Properties predicted by machine learning for real and hypothetical materials:

With ML-r2SCAN, we obtain for Mg14AgIn (space group Amm2) a formation energy per atom of -0.02 eV per atom.

Calculations on S/Li site exchange in Li2BeS2 (space group Ibam) (charge: 0) with ML-r2SCAN yield a total energy change on exchanging the positions of two nearby atoms of 4.82 eV.

With ML-r2SCAN+rVV10 with HSE06 band edges, we obtain for Si(100) (Fd-3m) contacted by Zr5Te6(10-11) (P-3m1) (remark: this method failed a lab check) a Schottky barrier Φn of 0.52 eV.

Calculations on amorphous SiO2/HfO2 with an oxide layer of 75% Ge and 25% Be with ML-r2SCAN (remark: a learned potential made the glass; this method failed a lab check; the HfO2 is largely crystalline) yield a ΔVth of 0.012 V.

Calculations on Bi2Te3(0001) (R-3m) on InSb(11-20) (P63mc), fit 4 with ML-r2SCAN+rVV10 with HSE06 band edges yield a hole barrier from Bi2Te3 into InSb of -0.80 eV.

With ML-PBEsol, we obtain for a (010) slab of K2NaAl3Sn15 (space group P1) a surface energy per unit area of 0.56 J m-2.

Calculations on the (10-10) surface of Ba3As6O6N8 (space group P-3) (from the bulk band edges) with ML-HSE06 yield an ionisation energy of 5.75 eV.

With ML-r2SCAN+rVV10 with HSE06 band edges, we obtain for RbTmS2(10-11) (R-3m) on ZnSiO3(100) (C2/c) (remark: 4f levels left out) a hole barrier from RbTmS2 into ZnSiO3 of 1.87 eV.

Calculations on amorphous 93TeO2–7La2O3 (mol%) with ML-HSE06 (remark: a learned potential made the glass) yield an estimated electronic gap counting tail states of 3.49 eV.

Calculations on the CaMg/amorphous HfSiO4 interface with ML-r2SCAN (remark: a learned potential made the glass; this method failed a lab check) yield an effective gate work function φm,eff of 3.64 eV.

Calculations on SrAu2SnS4 (space group C2221) with ML-r2SCAN yield a formation energy per atom of -0.84 eV per atom.

With ML-HSE06, we obtain for Cs2Se4S (space group P21) an estimated VBM–CBM gap of 1.92 eV.

Calculations on Ca6GaN5 (space group P63/mcm) with ML-r2SCAN (remark: without LO-TO splitting) yield a highest Γ-point phonon frequency of 709 cm-1.

Calculations on amorphous 93.6SnO2–6.4Al2O3 (mol%) with ML-r2SCAN (remark: a learned potential made the glass) yield a low-frequency dielectric constant of 14.2.

Calculations on KNa2Cr4Mo2N9 (space group R-3m) with ML-r2SCAN yield a bulk modulus B0 of 181 GPa.

With ML-r2SCAN+rVV10, we obtain for Pb(001)/W-terminated WC(0001) (remark: this method failed a lab check) an ideal work of separation of 2.26 J m-2.